Machine-learning estimates, not calculations

zinc-blende ZnS (space group F-43m), B_Zn-Ta_Zn pair | ML-predicted HSE06 | pair binding energy at total charge +1: 0.25 eV
bixbyite In2O3, Ta_In substitution next to a Cl interstitial | ML-predicted HSE06 | pair binding energy for a Fermi level at the host's own trapped hole's level: -0.58 eV
polar orthorhombic HfO2, first-neighbour pair formed by substitutional I on the O site and a single Na interstitial | ML-estimated HSE06 (remark: shallow levels aren't counted) | transition level above valence band (0/-2): 5.61 eV
quartz-type GeO2, first-neighbour pair formed by the Mo_Ge substitutional defect and the Cd_Ge substitutional defect | ML-predicted HSE06 | binding energy when E_F lies at the host's own trapped hole's level: 0.09 eV
TaC, H_C + V_C complex, rock-salt | surrogate r2SCAN | kinetic barrier to long-range diffusion: 2.24 eV
rock-salt MgO, sulfur in place of one oxygen atom paired with the magnesium vacancy | ML-HSE06 (remark: shallow levels aren't counted) | transition level for +1/0 relative to the VBM: 1.5 eV
anatase TiO2 (space group I41/amd), Fe_i defect directly beside S at a site normally held by O | ML-estimated HSE06 | complex binding energy, S_O(+4) + Fe_i(+2) → S_O–Fe_i(+6): -0.56 eV
β-Si3N4, Ti on Si's site next to interstitial Fe | ML-estimated HSE06 | complex binding energy, Ti_Si(-2) + Fe_i(0) → Ti_Si–Fe_i(-2): 1.01 eV
wurtzite AlN, Mn on the Al site next to O substituting for N | estimated HSE06 (remark: shallow levels aren't counted) | thermodynamic charge transition level (+1/0) from the valence band: 1.54 eV
4H-SiC (space group P63mc), B on Si's site next to interstitial N | surrogate HSE06 | energy gain upon B_Si(0) + N_i(+1) → B_Si–N_i(+1): 2.83 eV
2H-MoS2 (space group P63/mmc), B at a site normally held by Mo adjacent to one N atom in an interstitial position | ML-HSE06 | complex binding energy for total charge 0: 1.76 eV
LaAlO3 (space group R-3c), interstitial Ca diffusion, rhombohedral, charge +2 | estimated r2SCAN | migration energy: 1.55 eV
NiSi2, La on the Si site paired with a Si vacancy, fluorite-type | surrogate r2SCAN | migration barrier: 2.06 eV
crystalline InGaZnO4, with Ga and Zn ordered in rows, La on Zn's site next to Si on Ga's site | ML-estimated HSE06 | neutral complex dissociation energy: -0.13 eV
monoclinic ZrO2 (space group P21/c), substitutional Mg on the Zr site in the first coordination shell of an interstitial Cu atom | surrogate HSE06 | pair binding energy (Mg_Zr(-2) + Cu_i(-1) → Mg_Zr–Cu_i(-3)): 0.23 eV
zircon, ZrSiO4, Mn_Si substitutional defect immediately neighbouring a single S atom replacing O | ML-HSE06 (remark: shallow levels aren't counted) | position of the -1/-2 level above the VBM: 4.21 eV
rutile SnO2, Ta occupying one Sn site with a single Si atom replacing Sn as its nearest neighbour | surrogate HSE06 (remark: shallow levels aren't counted) | transition level above valence band (+2/+1): 0.21 eV
Si, vanadium interstitial defect next to a Fe interstitial defect | surrogate HSE06 | complex binding energy (isolated defects minus complex) for (Fe$_\text{i}$-vanadium$_\text{i}$)$^{••}$ from Fe$_\text{i}^{•}$ + vanadium$_\text{i}^{•}$: 0.24 eV
Sc2O3 (space group Ia-3), substitutional Fe on the Sc sublattice diffusing with a Sc vacancy [-4], bixbyite | estimated HSE06 | long-range migration barrier: 2.29 eV
C (space group Fd-3m), S on the C sublattice adjacent to the Sr-on-C substitution | ML-estimated HSE06 | pair binding energy (S_C(+1) + Sr_C(-2) → S_C–Sr_C(-1)): 3.6 eV
hexagonal La2O3, C_O-V_La complex | estimated HSE06 | pair binding energy at total charge +3: 4.76 eV
h-BN (space group P63/mmc), complex of Be in place of one B atom and In on the B site | surrogate HSE06 (remark: shallow levels aren't counted) | position of the +1/0 level above the VBM: 0.43 eV
beta-Ga2O3 (space group C2/m), complex of B substituting for Ga and Te on the O site | surrogate HSE06 | neutral-state association energy: 1.05 eV
tungstenite (WS2) (space group P63/mmc), molybdenum in place of one tungsten atom paired with scandium in place of one tungsten atom | estimated HSE06 | binding energy (positive if they attract) (between neutral defects): -0.11 eV